Estimated by a model fitted to DFT

Q: What does ML-HSE06 give for a defect pair of a Zr-for-Hf substitution and a Cu-for-Hf substitution (Zr_Hf–Cu_Hf) in monoclinic HfO₂?
A: The binding energy of the complex for Cu_Hf²⁻ + Zr_Hf⁰ → (Cu_Hf-Zr_Hf)²⁻ (isolated defects minus complex) is 0.1 eV.

Task: estimate the surrogate HSE06 result for N on O's site next to interstitial K in beta-Ga2O3 (C2/m).
Answer: binding energy of the complex for neutral defects (isolated defects minus complex) 2.25 eV

Task: estimate the ML-estimated HSE06 result for a defect pair of an Al-for-Si substitution and an Ag-for-Si substitution (Al_Si–Ag_Si) in β-Si₃N₄ (P6₃/m).
Answer: binding energy of the complex for Ag_Si⁻ + Al_Si⁻ → (Ag_Si-Al_Si)²⁻ (isolated defects minus complex) -0.24 eV

Q: What does estimated HSE06 give for a defect pair of a Zn interstitial and a F-for-O substitution (Znᵢ–F_O) in wurtzite ZnO?
A: The binding energy of the complex for neutral defects (isolated defects minus complex) is -0.36 eV.

Q: What does ML-HSE06 give for I on N's site next to N on O's site in Si2N2O (Cmc21)?
A: The binding energy of the complex for Fermi level in the middle of the gap (isolated defects minus complex) is 1.65 eV.

Task: estimate the ML-HSE06 result for a defect pair of a Sr-for-B substitution and a Ge-for-B substitution (Sr_B–Ge_B) in h-BN.
Answer: binding energy of the complex for neutral defects (isolated defects minus complex) 2.66 eV

Q: What does surrogate HSE06 give for Be on In's site next to Cl on P's site in zinc-blende InP (F-43m)?
A: The binding energy of the complex for Be_In⁻ + Cl_P⁰ → (Be_In-Cl_P)⁻ (isolated defects minus complex) is 0.55 eV.

Q: What does ML-HSE06 give for In on La's site next to Zr on La's site in hexagonal La2O3 (P-3m1)?
A: The binding energy of the complex for In_La²⁻ + Zr_La⁻ → (In_La-Zr_La)³⁻ (isolated defects minus complex) is 0.2 eV.

Q: What does ML-predicted HSE06 give for a defect pair of a Ge-for-Y substitution and a Ga-for-Y substitution (Ge_Y–Ga_Y) in cubic Y₂O₃ (Ia3̄)?
A: The binding energy of the complex for neutral defects (isolated defects minus complex) is 0.5 eV.

Task: estimate the ML-predicted HSE06 result for a defect pair of a substitutional Ni dopant and a substitutional In dopant (Ni_Ge–In_Ge) in diamond-cubic Ge (Fd3̄m).
Answer: binding energy of the complex for neutral defects (isolated defects minus complex) 0.47 eV

Q: What does ML-predicted HSE06 give for a defect pair of a Mo interstitial and an Al-for-Mo substitution (Moᵢ–Al_Mo) in 2H-MoS₂ (P6₃/mmc)?
A: The binding energy of the complex for Fermi level at the conduction band minimum (isolated defects minus complex) is 1.99 eV.

Task: estimate the estimated HSE06 result for Te on C's site next to interstitial C in 4H-SiC (P63mc).
Answer: binding energy of the complex for Te_C⁰ + Cᵢ⁰ → (Te_C-Cᵢ)⁰ (isolated defects minus complex) 2.37 eV

Task: estimate the ML-HSE06 result for a defect pair of a C-for-O substitution and an Al-for-Sc substitution (C_O–Al_Sc) in cubic Sc₂O₃ (Ia3̄).
Answer: binding energy of the complex for Al_Sc⁰ + C_O²⁺ → (Al_Sc-C_O)²⁺ (isolated defects minus complex) 1.6 eV

Q: What does ML-HSE06 give for a defect pair of a Se-for-S substitution and a Cu-for-W substitution (Se_S–Cu_W) in tungstenite (WS₂) (P6₃/mmc)?
A: The binding energy of the complex for Cu_W⁰ + Se_S⁰ → (Cu_W-Se_S)⁰ (isolated defects minus complex) is 0.13 eV.

Task: estimate the surrogate HSE06 result for Lu on In's site next to P on As's site in CuAu-I ordered InGaAs2 (P-4m2) (an ordered alloy).
Answer: binding energy of the complex for neutral defects (isolated defects minus complex) 0.06 eV

Q: What does estimated HSE06 give for a defect pair of Na in an interstitial position and F in an interstitial position (Naᵢ–Fᵢ) in wurtzite GaN (P6₃mc)?
A: The binding energy of the complex for Fermi level at the valence band maximum (isolated defects minus complex) is -0.03 eV.